{"formula": "Bi7CoI12", "sg": "R-3", "xc": "ML-r2SCAN", "G [GPa]": 5.4}